Estimates, from a fitted model

For each compound: ML-estimated bandgap [electron-volts]; ML-estimated highest phonon frequency [cm⁻¹]
FeO<sub>5</sub>ScZn<sub>2</sub>: 2.3 685
Mn2Zn9IO15: 2.5 729
Sr2Cd0.99Mg0.01Se3: 2.6 199
Bi<sub>3</sub>O<sub>11</sub>PS<sub>2</sub>: 3.6 1202
Ga<sub>2</sub>GeS<sub>6</sub>Si: 2.8 569
InP0.92As0.08: 1.3 325
GaP0.2Sb0.8: 0.9 341
Mn<sub>0.75</sub>Co<sub>0.25</sub>I<sub>2</sub>: 3.6 210
Cu<sub>1.7</sub>Ag<sub>0.3</sub>ZnSnS<sub>4</sub>: 1.5 359
As<sub>2</sub>BeSi: 1.7 553
Cd<sub>0.96</sub>Mg<sub>0.04</sub>O: 2.6 377
La<sub>2</sub>BeS<sub>3.68</sub>O<sub>0.32</sub>: 3.1 560
Br<sub>2</sub>NiO<sub>2</sub>Sr<sub>2</sub>: 2.6 540
GdNaSe<sub>2</sub> [R-3m]: 3.0 187
BiOsSe: 0.29 265
Br<sub>4</sub>Cl<sub>2</sub>Cs<sub>2</sub>Sn [Fm-3m]: 3.3 272
MnZn2O4: 2.0 658
AsCaNdO: 1.8 421
Tb<sub>0.8</sub>Bi<sub>0.2</sub>SeI: 1.5 207
BaDy3Sb5Sr2: 0.45 173
H<sub>10</sub>HgIr<sub>4</sub>S<sub>2</sub>: 2.6 2049
CuLu<sub>2</sub>MnO<sub>6</sub>: 1.4 662
Cd<sub>3</sub>LaSb<sub>3</sub>: 0.14 164
ScCl<sub>2.88</sub>F<sub>0.12</sub>: 5.1 395
Na2In3CuSe6: 1.7 239
dithallium triselenide (Tl<sub>2</sub>Se<sub>3</sub>): 1.1 221
N<sub>0.97</sub>Br<sub>0.03</sub>O: 3.7 1833
BaO<sub>8</sub>PdV<sub>2</sub>: 1.5 900
BeBiO<sub>3</sub>: 2.2 820
Ag2Zn0.75Ni0.25GeS4: 2.1 405
CsPrCdSe<sub>2.85</sub>Te<sub>0.15</sub>: 2.3 211
Zn0.91Co0.09O: 3.3 588